{"compound": "CdS0.25Te0.75/Zn0.3125Mg0.6875Te on CdTe(001)", "method": "ML-HSE06 + spin-orbit coupling", "remark": "this method failed a lab check", "band offset VBM(CdS₀.₂₅Te₀.₇₅) − VBM(Zn₀.₃₁₂₅Mg₀.₆₈₇₅Te) [eV]": 0.3}
{"compound": "GaP₀.₁₈₇₅As₀.₈₁₂₅/GaP₀.₁₂₅As₀.₈₇₅ heterojunction, strained to GaAs (001)", "method": "ML-HSE06 + spin-orbit coupling", "remark": "this method failed a lab check", "band offset VBM(GaAs₀.₈₁₂₅P₀.₁₈₇₅) − VBM(GaAs₀.₈₇₅P₀.₁₂₅) [eV]": 0.0}
{"compound": "In₀.₁₈₇₅Ga₀.₈₁₂₅P₀.₅Sb₀.₅/Al₀.₁₈₇₅In₀.₈₁₂₅As heterojunction, strained to InP (110)", "method": "ML-HSE06 + spin-orbit coupling", "remark": "this method failed a lab check", "band offset VBM(In₀.₁₈₇₅Ga₀.₈₁₂₅P₀.₅Sb₀.₅) − VBM(In₀.₈₁₂₅Al₀.₁₈₇₅As) [eV]": 0.2}
{"compound": "Ge/Ge₀.₅Si₀.₅ heterojunction, strained to In₀.₂₅Al₀.₇₅As (110)", "method": "ML-HSE06 + spin-orbit coupling", "remark": "this method failed a lab check", "band offset VBM(Ge) − VBM(Si₀.₅Ge₀.₅) [eV]": 0.3}
{"compound": "Si0.90625Sn0.09375/Si0.25Ge0.75 on Si(001)", "method": "ML-HSE06 + spin-orbit coupling", "remark": "this method failed a lab check", "band offset VBM(Si₀.₉₀₆₂₅Sn₀.₀₉₃₇₅) − VBM(Si₀.₂₅Ge₀.₇₅) [eV]": -0.4}
{"compound": "ZnS₀.₅₆₂₅Se₀.₁₂₅Te₀.₃₁₂₅/GaP₀.₅As₀.₅ heterojunction, strained to GaAs₀.₈₁₂₅P₀.₁₈₇₅ (001)", "method": "ML-HSE06 + spin-orbit coupling", "remark": "this method failed a lab check", "band offset VBM(ZnS₀.₅₆₂₅Se₀.₁₂₅Te₀.₃₁₂₅) − VBM(GaAs₀.₅P₀.₅) [eV]": -0.3}
{"compound": "InN/In0.25Al0.625Ga0.125N on GaN(0001)", "method": "ML-HSE06 + spin-orbit coupling", "remark": "this method failed a lab check", "band offset VBM(InN) − VBM(In₀.₂₅Al₀.₆₂₅Ga₀.₁₂₅N) [eV]": 0.9}
{"compound": "InAs/In₀.₃₁₂₅Al₀.₂₅Ga₀.₄₃₇₅As heterojunction, strained to InP (001)", "method": "ML-HSE06 + spin-orbit coupling", "remark": "this method failed a lab check", "band offset VBM(InAs) − VBM(In₀.₃₁₂₅Al₀.₂₅Ga₀.₄₃₇₅As) [eV]": 0.2}
{"compound": "Ga₀.₅₆₂₅Al₀.₄₃₇₅As/Ga₀.₂₅Al₀.₇₅As heterojunction, strained to In₀.₁₂₅Al₀.₈₇₅P (001)", "method": "ML-HSE06 + spin-orbit coupling", "remark": "this method failed a lab check", "band offset VBM(Al₀.₄₃₇₅Ga₀.₅₆₂₅As) − VBM(Al₀.₇₅Ga₀.₂₅As) [eV]": 0.2}
{"compound": "GaP₀.₀₆₂₅As₀.₉₃₇₅/InP heterojunction, strained to In₀.₈₇₅Ga₀.₁₂₅P (001)", "method": "ML-HSE06 + spin-orbit coupling", "remark": "this method failed a lab check", "band offset VBM(GaAs₀.₉₃₇₅P₀.₀₆₂₅) − VBM(InP) [eV]": 0.5}
{"compound": "Ga₀.₈₇₅In₀.₁₂₅P/ZnTe₀.₁₂₅S₀.₈₇₅ heterojunction, strained to ZnSe (001)", "method": "ML-HSE06 + spin-orbit coupling", "remark": "this method failed a lab check", "band offset VBM(In₀.₁₂₅Ga₀.₈₇₅P) − VBM(ZnS₀.₈₇₅Te₀.₁₂₅) [eV]": 0.5}
{"compound": "Mg₀.₈₇₅Hg₀.₁₂₅Se/Al₀.₀₆₂₅Ga₀.₉₃₇₅As₀.₄₃₇₅Sb₀.₅₆₂₅ heterojunction, strained to Hg₀.₁₂₅Mg₀.₈₇₅Se (001)", "method": "ML-HSE06 + spin-orbit coupling", "remark": "this method failed a lab check", "band offset VBM(Hg₀.₁₂₅Mg₀.₈₇₅Se) − VBM(Al₀.₀₆₂₅Ga₀.₉₃₇₅As₀.₄₃₇₅Sb₀.₅₆₂₅) [eV]": -1.9}
{"compound": "AlP₀.₁₂₅As₀.₈₇₅/Ga₀.₈₇₅In₀.₁₂₅Sb heterojunction, strained to Al₀.₈₇₅Ga₀.₁₂₅Sb (110)", "method": "ML-HSE06 + spin-orbit coupling", "remark": "this method failed a lab check", "band offset VBM(AlAs₀.₈₇₅P₀.₁₂₅) − VBM(In₀.₁₂₅Ga₀.₈₇₅Sb) [eV]": -0.9}
{"compound": "Ga₀.₃₁₂₅Al₀.₆₈₇₅As/AlSb₀.₃₇₅As₀.₆₂₅ heterojunction, strained to In₀.₃₇₅Al₀.₆₂₅As (001)", "method": "ML-HSE06 + spin-orbit coupling", "remark": "this method failed a lab check", "band offset VBM(Al₀.₆₈₇₅Ga₀.₃₁₂₅As) − VBM(AlAs₀.₆₂₅Sb₀.₃₇₅) [eV]": -0.2}
{"compound": "AlSb₀.₁₈₇₅As₀.₈₁₂₅/In₀.₃₇₅Al₀.₄₃₇₅Ga₀.₁₈₇₅As heterojunction, strained to GaAs (001)", "method": "ML-HSE06 + spin-orbit coupling", "remark": "this method failed a lab check", "band offset VBM(AlAs₀.₈₁₂₅Sb₀.₁₈₇₅) − VBM(In₀.₃₇₅Al₀.₄₃₇₅Ga₀.₁₈₇₅As) [eV]": -0.1}
{"compound": "ZnS0.4375Se0.5625/In0.6875Al0.3125As0.5P0.5 on ZnSe0.5Te0.5(110)", "method": "ML-HSE06 + spin-orbit coupling", "remark": "this method failed a lab check", "band offset VBM(ZnS₀.₄₃₇₅Se₀.₅₆₂₅) − VBM(In₀.₆₈₇₅Al₀.₃₁₂₅As₀.₅P₀.₅) [eV]": -0.6}
{"compound": "Hg0.3125Mg0.6875S0.3125Se0.6875/Zn0.5625Cd0.4375S0.6875Se0.3125 on Si0.375Ge0.625(001)", "method": "ML-HSE06 + spin-orbit coupling", "remark": "this method failed a lab check", "band offset VBM(Hg₀.₃₁₂₅Mg₀.₆₈₇₅S₀.₃₁₂₅Se₀.₆₈₇₅) − VBM(Zn₀.₅₆₂₅Cd₀.₄₃₇₅S₀.₆₈₇₅Se₀.₃₁₂₅) [eV]": 0.1}
{"compound": "Cd₀.₄₃₇₅Zn₀.₅₆₂₅Se/Al₀.₂₅In₀.₇₅As heterojunction, strained to InP (001)", "method": "ML-HSE06 + spin-orbit coupling", "remark": "this method failed a lab check", "band offset VBM(Zn₀.₅₆₂₅Cd₀.₄₃₇₅Se) − VBM(In₀.₇₅Al₀.₂₅As) [eV]": -0.8}
{"compound": "In0.25Ga0.75As0.375P0.625/GaAs0.875P0.125 on AlAs(001)", "method": "ML-HSE06 + spin-orbit coupling", "remark": "this method failed a lab check", "band offset VBM(In₀.₂₅Ga₀.₇₅As₀.₃₇₅P₀.₆₂₅) − VBM(GaAs₀.₈₇₅P₀.₁₂₅) [eV]": -0.2}
{"compound": "In0.1875Ga0.8125As0.25Sb0.75/AlP0.3125Sb0.6875 on GaAs(001)", "method": "ML-HSE06 + spin-orbit coupling", "remark": "this method failed a lab check", "band offset VBM(In₀.₁₈₇₅Ga₀.₈₁₂₅As₀.₂₅Sb₀.₇₅) − VBM(AlP₀.₃₁₂₅Sb₀.₆₈₇₅) [eV]": 0.7}
{"compound": "InP₀.₄₃₇₅As₀.₅₆₂₅/AlP₀.₁₂₅As₀.₈₇₅ heterojunction, strained to In₀.₂₅Al₀.₇₅As (001)", "method": "ML-HSE06 + spin-orbit coupling", "remark": "this method failed a lab check", "band offset VBM(InAs₀.₅₆₂₅P₀.₄₃₇₅) − VBM(AlAs₀.₈₇₅P₀.₁₂₅) [eV]": 0.5}
{"compound": "AlP₀.₈₁₂₅As₀.₁₈₇₅/In₀.₂₅Al₀.₀₆₂₅Ga₀.₆₈₇₅P heterojunction, strained to GaP (001)", "method": "ML-HSE06 + spin-orbit coupling", "remark": "this method failed a lab check", "band offset VBM(AlAs₀.₁₈₇₅P₀.₈₁₂₅) − VBM(In₀.₂₅Al₀.₀₆₂₅Ga₀.₆₈₇₅P) [eV]": -0.5}
{"compound": "In0.375Ga0.625As0.875Sb0.125/Al0.875Ga0.125As0.4375Sb0.5625 on AlAs(001)", "method": "ML-HSE06 + spin-orbit coupling", "remark": "this method failed a lab check", "band offset VBM(In₀.₃₇₅Ga₀.₆₂₅As₀.₈₇₅Sb₀.₁₂₅) − VBM(Al₀.₈₇₅Ga₀.₁₂₅As₀.₄₃₇₅Sb₀.₅₆₂₅) [eV]": 0.0}
{"compound": "In₀.₄₃₇₅Ga₀.₅₆₂₅As₀.₈₁₂₅P₀.₁₈₇₅/GaSb heterojunction, strained to GaSb (001)", "method": "ML-HSE06 + spin-orbit coupling", "remark": "this method failed a lab check", "band offset VBM(In₀.₄₃₇₅Ga₀.₅₆₂₅As₀.₈₁₂₅P₀.₁₈₇₅) − VBM(GaSb) [eV]": -0.4}
{"compound": "InP/Al₀.₂₅Ga₀.₇₅As₀.₃₇₅Sb₀.₆₂₅ heterojunction, strained to InAs₀.₀₆₂₅P₀.₉₃₇₅ (001)", "method": "ML-HSE06 + spin-orbit coupling", "remark": "this method failed a lab check", "band offset VBM(InP) − VBM(Al₀.₂₅Ga₀.₇₅As₀.₃₇₅Sb₀.₆₂₅) [eV]": -0.8}
{"compound": "Ga₀.₄₃₇₅In₀.₅₆₂₅As/Ga₀.₅₆₂₅Al₀.₄₃₇₅Sb heterojunction, strained to GaSb (001)", "method": "ML-HSE06 + spin-orbit coupling", "remark": "this method failed a lab check", "band offset VBM(In₀.₅₆₂₅Ga₀.₄₃₇₅As) − VBM(Al₀.₄₃₇₅Ga₀.₅₆₂₅Sb) [eV]": -0.2}
{"compound": "In0.3125Ga0.6875As/AlAs0.5625Sb0.4375 on InP(001)", "method": "ML-HSE06 + spin-orbit coupling", "remark": "this method failed a lab check", "band offset VBM(In₀.₃₁₂₅Ga₀.₆₈₇₅As) − VBM(AlAs₀.₅₆₂₅Sb₀.₄₃₇₅) [eV]": 0.2}
{"compound": "Ge₀.₂₅Si₀.₇₅/In₀.₁₂₅Ga₀.₈₇₅As₀.₁₈₇₅P₀.₈₁₂₅ heterojunction, strained to Ge (001)", "method": "ML-HSE06 + spin-orbit coupling", "remark": "this method failed a lab check", "band offset VBM(Si₀.₇₅Ge₀.₂₅) − VBM(In₀.₁₂₅Ga₀.₈₇₅As₀.₁₈₇₅P₀.₈₁₂₅) [eV]": 0.3}
{"compound": "GaSb/Mg₀.₃₁₂₅Cd₀.₆₈₇₅Te heterojunction, strained to In₀.₈₁₂₅Al₀.₁₈₇₅Sb (001)", "method": "ML-HSE06 + spin-orbit coupling", "remark": "this method failed a lab check", "band offset VBM(GaSb) − VBM(Cd₀.₆₈₇₅Mg₀.₃₁₂₅Te) [eV]": 1.1}
{"compound": "Si0.71875Ge0.28125/Si0.9375Sn0.0625 on Ge(110)", "method": "ML-HSE06 + spin-orbit coupling", "remark": "this method failed a lab check", "band offset VBM(Si₀.₇₁₈₇₅Ge₀.₂₈₁₂₅) − VBM(Si₀.₉₃₇₅Sn₀.₀₆₂₅) [eV]": 0.1}
{"compound": "In₀.₂₅Ga₀.₇₅As₀.₇₅Sb₀.₂₅/In₀.₆₂₅Al₀.₃₇₅As₀.₄₃₇₅P₀.₅₆₂₅ heterojunction, strained to Al₀.₅₆₂₅Ga₀.₄₃₇₅As (110)", "method": "ML-HSE06 + spin-orbit coupling", "remark": "this method failed a lab check", "band offset VBM(In₀.₂₅Ga₀.₇₅As₀.₇₅Sb₀.₂₅) − VBM(In₀.₆₂₅Al₀.₃₇₅As₀.₄₃₇₅P₀.₅₆₂₅) [eV]": 0.8}
{"compound": "MgS0.3125Se0.6875/In0.25Al0.75P on GaAs(001)", "method": "ML-HSE06 + spin-orbit coupling", "remark": "this method failed a lab check", "band offset VBM(MgS₀.₃₁₂₅Se₀.₆₈₇₅) − VBM(In₀.₂₅Al₀.₇₅P) [eV]": -1.2}